Y$_2$SiO$_5$(001) (X2 oxyorthosilicate type) with an Al(001) overlayer | ML-r²SCAN+rVV10 (remark: this method failed a lab check) | interfacial cleavage energy 1.02 J m⁻²
YPO$_4$(100) (zircon type) with a Fe(110) overlayer | ML-r²SCAN+rVV10 (remark: this method failed a lab check) | interfacial cleavage energy 1.00 J m⁻²
Au(111) on TiO2-ended BaTiO3(001) (cubic perovskite structure) | ML-r²SCAN+rVV10 (remark: this method failed a lab check) | interfacial cleavage energy 0.86 J m⁻²
Ca-ended CaTiO$_3$(010) (orthorhombic perovskite type) with a Pd(111) overlayer | ML-r²SCAN+rVV10 (remark: this method failed a lab check) | interfacial cleavage energy 1.15 J m⁻²
CoSi$_2$(111) (fluorite type) with a Cd(0001) overlayer | ML-r²SCAN+rVV10 (remark: this method failed a lab check) | interfacial cleavage energy 1.61 J m⁻²
NiSi$_2$(111) (fluorite type) with a Rh(111) overlayer | ML-r²SCAN+rVV10 (remark: this method failed a lab check) | interfacial cleavage energy 4.33 J m⁻²
NaF(110) (rock salt type) with a CuAu(101) overlayer | ML-r²SCAN+rVV10 (remark: this method failed a lab check) | interfacial cleavage energy 0.55 J m⁻²
TiO$_2$(110) (brookite structure) with a NiAl(110) overlayer | ML-r²SCAN+rVV10 (remark: this method failed a lab check) | interfacial cleavage energy 0.95 J m⁻²
Y$_2$SiO$_5$(001) (X2 oxyorthosilicate type) with an Al$_3$Sc(111) overlayer | ML-r²SCAN+rVV10 (remark: this method failed a lab check) | interfacial cleavage energy 1.08 J m⁻²
In(101) on ZrSi(210) (FeB structure) | ML-r²SCAN+rVV10 (remark: this method failed a lab check) | interfacial cleavage energy 1.63 J m⁻²
TiO$_2$(001) (brookite structure) with a Cu(111) overlayer | ML-r²SCAN+rVV10 (remark: this method failed a lab check) | interfacial cleavage energy 0.97 J m⁻²
PdSi(111) (MnP type) with a Hf(0001) overlayer | ML-r²SCAN+rVV10 (remark: this method failed a lab check) | interfacial cleavage energy 3.96 J m⁻²
Ca-ended CaSnO$_3$(010) (orthorhombic perovskite type) with a Ga(010) overlayer | ML-r²SCAN+rVV10 (remark: this method failed a lab check) | interfacial cleavage energy 0.93 J m⁻²
CuAu(101) on Al-ended AlB2(0001) (aluminium diboride structure) | ML-r²SCAN+rVV10 (remark: this method failed a lab check) | interfacial cleavage energy 2.66 J m⁻²
ScN(001) (rock salt type) with an In(101) overlayer | ML-r²SCAN+rVV10 (remark: this method failed a lab check) | interfacial cleavage energy 0.96 J m⁻²
Zr-ended SrZrO$_3$(101) (orthorhombic perovskite type) with a Cu(001) overlayer | ML-r²SCAN+rVV10 (remark: this method failed a lab check) | interfacial cleavage energy 1.32 J m⁻²
CeO$_2$(110) (fluorite type) with a Fe(110) overlayer | ML-r²SCAN+rVV10 (remark: this method failed a lab check) | interfacial cleavage energy 2.17 J m⁻²
LiF(001) (rock salt type) with a Cr(110) overlayer | ML-r²SCAN+rVV10 (remark: this method failed a lab check) | interfacial cleavage energy 0.32 J m⁻²
C(0001) (graphite structure) with a Ga(010) overlayer | ML-r²SCAN+rVV10 (remark: this method failed a lab check) | interfacial cleavage energy 0.33 J m⁻²
Cu(111) on PbO(001) (litharge structure) | ML-r²SCAN+rVV10 (remark: this method failed a lab check) | interfacial cleavage energy 0.74 J m⁻²
PtCoO$_2$(11$\bar{2}$0) (delafossite type) with a Fe(110) overlayer | ML-r²SCAN+rVV10 (remark: this method failed a lab check) | interfacial cleavage energy 3.50 J m⁻²
BaF$_2$(110) (fluorite type) with an Al$_3$Sc(111) overlayer | ML-r²SCAN+rVV10 (remark: this method failed a lab check) | interfacial cleavage energy 0.51 J m⁻²
Cu3Au(111) on Pd2Si(0001) (Fe2P structure) | ML-r²SCAN+rVV10 (remark: this method failed a lab check) | interfacial cleavage energy 2.76 J m⁻²
Ce(001) on Ta-ended Ta2N(10−11) (ε-Fe2N structure) | ML-r²SCAN+rVV10 (remark: this method failed a lab check) | interfacial cleavage energy 3.59 J m⁻²